Surrogate-model predictions

formula; method; remark; work of separation [J/m²]
Fm-3m ThP(100) on P-31m BaSb2O6(11-20); ML-estimated r²SCAN+rVV10; this method failed a lab check: work of separation; 2.78
P63mc KSnAs(10-10) on P4/nmm AgLaOS(001); ML-estimated r²SCAN+rVV10; -; 1.19
Cmcm CaAg(010) on Cmcm NaAlF4(010); ML-estimated r²SCAN+rVV10; this method failed a lab check: work of separation; 0.37
P-3m1 TiTe2(0001)/Fm-3m PtIn2(110) interface; ML-estimated r²SCAN+rVV10; -; 0.74